crystal & symmetry & system & method & remark & result \\
\hline
Ca2InSbO6 & P2_1 & - & ML-r2SCAN+SOC & - & r2SCAN band gap with spin-orbit coupling 3.15 eV \\
V3Ru2O7 & I4/mmm & - & ML-DFT-r2SCAN & - & R at λ = 450 nm 27.7 % \\
ZrSn2 & Cmcm & (011) surface & ML-DFT-r2SCAN & - & scalar surface stress ½ Tr f (positive if tensile) 2.35 N/m \\
Ag2CdZn3Ga2S8 & P1 & Fe substitutional on Zn & ML-r2SCAN with HSE06 band edges & further charges may be stable & transition level ε(0/-1) measured down from the CBM 0.03 eV \\
SrEr2O4 & Pnma & - & ML-DFT-r2SCAN & - & electron effective mass along [001] 0.85 m_0 \\
C6H5Br2NaO4S & Cm & - & ML-r2SCAN+rVV10 & - & atomization energy per atom 4.55 eV/atom \\
Pt6AuC4 & Pmma & - & ML-DFT-r2SCAN & - & magnetization M 0.000 μ_B/atom \\
LiCaYS3 & C2/m & F on S's site, in the growth that favours it most & ML-r2SCAN+rVV10 with HSE06 band edges & further charges may be stable & E_f(q = 0, EF = E_VBM) 1.05 eV \\